Estimates for ideal, clean interfaces

{"formula": "DyCl₃ (021) [Cmcm] with a Ni₂Si (100) [Pnma] overlayer", "xc": "ML-r²SCAN+rVV10", "remark": "this method failed a lab check: work of separation", "ideal work of separation (W_sep) [J/m^2]": 0.86}
{"formula": "Pm-3m ThRh3(100) on Pnma SrZrO3(010)", "xc": "ML-r²SCAN+rVV10", "remark": "this method failed a lab check: work of separation", "ideal work of separation (W_sep) [J/m^2]": 2.42}
{"formula": "P63/mmc Mg(10-11) on F-43m SiGe(110)", "xc": "ML-r²SCAN+rVV10", "remark": "this method failed a lab check: work of separation", "ideal work of separation (W_sep) [J/m^2]": 1.8}
{"formula": "Pm-3m LiTl(100) on Pm-3m CoAl(100)", "xc": "ML-r²SCAN+rVV10", "ideal work of separation (W_sep) [J/m^2]": 2.92}
{"formula": "Si₂N₂O (010) [Cmc2₁] with a LiPb (01-12) [R-3m] overlayer", "xc": "ML-r²SCAN+rVV10", "remark": "this method failed a lab check: work of separation", "ideal work of separation (W_sep) [J/m^2]": 1.75}
{"formula": "Ni₃Sn₄ (001) [C2/m] with a Hf₂S (0001) [P6₃/mmc] overlayer", "xc": "ML-r²SCAN+rVV10", "ideal work of separation (W_sep) [J/m^2]": 3.41}
{"formula": "Cs₂PbCl₆ (100) [Fm-3m] with a LaMg₃ (100) [Fm-3m] overlayer", "xc": "ML-r²SCAN+rVV10", "remark": "this method failed a lab check: work of separation", "ideal work of separation (W_sep) [J/m^2]": 1.97}
{"formula": "Cmcm NaAlF4(010) on Pa-3 MgSe2(110)", "xc": "ML-r²SCAN+rVV10", "ideal work of separation (W_sep) [J/m^2]": 0.22}